Estimates for ideal, clean interfaces

## Fm-3m HfC(100) grown on P21/m TaS3(10-2)
ML-r2SCAN+rVV10 results
work of separation: 1 J/m²

## P6/mmm TiB2(0001) grown on P63/mmc Ti3AlC2(0001)
ML-r2SCAN+rVV10 results
work of separation: 8.2 J/m²

## C2/m Ni3Sn4(100) on P-3m1 PtS2(0001)
ML-r2SCAN+rVV10 results
remark: this method failed a lab check: work of separation
work of separation: 1.5 J/m²

## Pm-3m NbIr3(110) grown on Pm-3m TiRe(100)
ML-r2SCAN+rVV10 results
work of separation: 5.8 J/m²

## film of Hf(0001) on thortveitite-structured Y2Si2O7(111)
ML-r2SCAN+rVV10 results
remark: this method failed a lab check: a work of adhesion's change between two substrates
work of separation: 1.6 J/m²

## Pna21 BeSiN2(100) grown on I4/mmm Rb2HgO2(110)
ML-r2SCAN+rVV10 results
work of separation: 1.4 J/m²

## R-3m Sb(0001) grown on C2/m NbTe2(10-1)
ML-r2SCAN+rVV10 results
work of separation: 0.3 J/m²

## Fm-3m Li2O(111) grown on F-43m InP(111)A
ML-r2SCAN+rVV10 results
work of separation: 0.4 J/m²

## I4/m Ti4O5(101) grown on Pnma YF3(101)
ML-r2SCAN+rVV10 results
remark: this method failed a lab check: work of separation
work of separation: 1.4 J/m²

## P6/mmm YSi2(10-10) grown on I-4 ZnGa2Te4(100)
ML-r2SCAN+rVV10 results
remark: this method failed a lab check: work of separation
work of separation: 0.4 J/m²

## Fm-3m Ir(111) on Fm-3m PtIn2(111)
ML-r2SCAN+rVV10 results
work of separation: 2.8 J/m²

## Fm-3m Cs2TeBr6(100) grown on Pm-3m K3AuO(110)
ML-r2SCAN+rVV10 results
work of separation: 0.5 J/m²

## R-3m PtCoO2(11-20) grown on Pm-3m ScAl3(100)
ML-r2SCAN+rVV10 results
work of separation: 3.5 J/m²

## R-3m LiRhO2(0001) on P63/mmc MoS2(0001)
ML-r2SCAN+rVV10 results
work of separation: 0.4 J/m²

## Pmn21 Cu2MgSiS4(010) on P63/m AcCl3(10-10)
ML-r2SCAN+rVV10 results
work of separation: 0.3 J/m²

## Pm-3m TbMg(111) grown on P63/mmc Ti3AlC2(0001)
ML-r2SCAN+rVV10 results
work of separation: 3 J/m²

## P-3m1 MgBe2N2(0001) grown on P63/mmc BN(0001)
ML-r2SCAN+rVV10 results
work of separation: 0.3 J/m²

## Pb(001) on CoSi2(110) (fluorite structure)
ML-r2SCAN+rVV10 results
remark: this method has passed no lab check, and failed one on pairs that react
work of separation: 1.5 J/m²

## I4/mmm WSi2(101) grown on I4/m Nb21S8(100)
ML-r2SCAN+rVV10 results
work of separation: 3.4 J/m²

## Pm-3m TiRe(100) grown on F-43m GaSb(100)
ML-r2SCAN+rVV10 results
remark: this method failed a lab check: work of separation
work of separation: 3.4 J/m²

## Fd-3m LuIr2(100) grown on Im-3m W(110)
ML-r2SCAN+rVV10 results
work of separation: 4.9 J/m²

## P63/mmc MnSb(10-10) on Cmc21 BaZnF4(010)
ML-r2SCAN+rVV10 results
remark: this method failed a lab check: work of separation
work of separation: 0.4 J/m²

## I41/amd Sn(101) grown on R-3c NdAlO3(0001)
ML-r2SCAN+rVV10 results
remark: this method failed a lab check: work of separation
work of separation: 0.7 J/m²

## P21/m TaSe3(001) on Im-3m Fe(111)
ML-r2SCAN+rVV10 results
work of separation: 2.3 J/m²